Approximate values: calculated results with some random noise added.

Here the partition energy (inside Si0.75Ge0.25 less inside Si) for sulfur occupying Ge or Si lattice sites at the interface of Si₀.₇₅Ge₀.₂₅ on (110)-oriented silicon (1.19×10¹⁴ cm⁻²) (remark: the alloy is an ordered stand-in) is given by approximate DFT-r2SCAN as about -0.04 eV.
Next is the F interstitial at the interface between GaAs and the Ge(110) substrate (1.46×10¹⁴ cm⁻²), where approximate DFT-HSE06 puts the partition energy (inside GaAs less inside Ge) at -0.01 eV.
For the Na interstitial at the interface between Si₀.₅Ge₀.₅ and the Si(111) substrate (1.95×10¹⁴ cm⁻²) (remark: the alloy is an ordered stand-in), approximate DFT-HSE06 gives the partition energy (inside Si0.5Ge0.5 less inside Si) as about -0.2 eV.
Turning to substitutional Mg on the Al or Ga site at the Al₀.₂₅Ga₀.₇₅As/GaAs(001) heterointerface (1.56×10¹⁴ cm⁻²), the approximate DFT-HSE06 partition energy (inside Al0.25Ga0.75As less inside GaAs) amounts to about 0.0 eV.
The approximate DFT-r2SCAN value of the partition energy (inside In0.25Ga0.75N less inside GaN) for the copper interstitial at the interface between In₀.₂₅Ga₀.₇₅N and the GaN(0001) substrate (2.85×10¹⁴ cm⁻²) is -0.52 eV.
Method: approximate DFT-HSE06; property: partition energy (inside In0.25Ga0.75As less inside GaAs); structure: N_As at the In₀.₂₅Ga₀.₇₅As/GaAs(001) interface (1.56×10¹⁴ cm⁻²); value: -0.21 eV.
For reference, the approximate DFT-HSE06 partition energy (inside Si0.5Ge0.5 less inside Si) for bismuth occupying Ge or Si lattice sites at the interface of Si₀.₅Ge₀.₅ on (001)-oriented silicon (1.69×10¹⁴ cm⁻²) (remark: the alloy is an ordered stand-in) is -0.03 eV.
Using approximate DFT-r2SCAN, we find that the partition energy (inside In0.25Ga0.75N less inside GaN) for O_N at the In₀.₂₅Ga₀.₇₅N/GaN(0001) interface (2.85×10¹⁴ cm⁻²) is about -0.41 eV.
Modelling the copper interstitial at the interface between AlAs and the GaAs(001) substrate (1.56×10¹⁴ cm⁻²) with approximate DFT-HSE06, one finds that the partition energy (inside AlAs less inside GaAs) is about -0.2 eV.
